Estimates, from a fitted model

Columns: ML-estimated lattice constant a [angstroms]; ML-estimated Debye temperature θ_D [K]; ML-estimated formation enthalpy [eV/atom]; ML-estimated thermal conductivity [W/(m K)]; ML-estimated atomic volume [Å³]
Fe0.48Mn2.52Ga (F-43m): 6.30 384 -0.17 7.1 13.3
PrNiSb (F-43m): 5.50 270 -0.97 2.71 23
Cs2TlYBr6 (Fm-3m): 11.7 121 -1.91 0.357 40
GdSi3Ni (P63/mmc): 4.16 423 -0.66 21.8 16.4
Co0.2Fe0.8Na0.98O2 (R-3m): 3.42 506 -1.78 5.2 10.7
LaPRhO (P4/nmm): 4.06 324 -2.23 5.9 17.5
YSn2Zn3 (P6/mmm): 4.83 289 -0.38 19.4 21
CsSe2 (Pa-3): 9.8 117 -0.81 0.54 38
MgNi2Pb (Fm-3m): 6.24 235 -0.12 42.6 15.0
K2SrAs2O7 (I4/mmm): 5.59 336 -2.15 1.65 16.1
Ce16.3V0.006Ta0.594Co68.9Cu14.2 (P6/mmm): 5.16 308 -0.15 14.7 13.8
Cr0.7Fe0.3Ge (P213): 5.26 461 -0.11 2.78 13.5
Ba2CrTaO6 (Fm-3m): 7.5 465 -3.13 3.60 13.3
BaInRh (P-62m): 6.7 170 -0.51 9.5 26
Rb1.93N0.07H0.48SCl6 (Fm-3m): 11.1 167 -1.11 0.64 27
ScHC (P6/m): 5.06 668 -0.69 14.0 10.1
SbPd2 (P-62m): 7.1 187 -0.50 15.3 16.9
LaGdNi2Al4 (P4/mmm): 5.10 365 -0.59 19.8 18.9
YCdPb (P-62m): 6.5 211 -0.49 6.2 26
Fe0.15Sb2Se2.8As0.2 (R-3m): 5.32 189 -0.25 0.65 27
AuO (I41/amd): 4.23 180 -0.01 8.3 14.5
Re0.3Os0.7 (P63/mmc): 2.87 460 -0.12 64 14.1
Mn3(BrO4)2 (R-3m): 7.2 336 -1.39 3.23 14.0
Ho2Ta2O7 (Fd-3m): 9.4 406 -3.44 2.23 12.4
SrCo4Sb12 (Im-3): 9.5 288 -0.24 2.67 23
Ti0.25Ta4.75Pt3 (I4/mcm): 6.8 278 -0.50 7.0 16.7
FeSnTa (P-62m): 6.16 306 -0.10 6.6 17.2
Sr2Tl2Sn (P4/mbm): 8.6 165 -0.49 9.1 32
Hf0.3Zr0.7B2 (P6/mmm): 3.30 827 -1.09 106 10.1
CeIn2Ge4Ir4 (I-42m): 6.9 281 -0.58 3.14 18.5
K5CoSO2 (P4/mmm): 5.93 239 -1.27 1.49 26
Ce0.1Pr0.9 (P63/mmc): 5.82 143 -0.07 7.3 35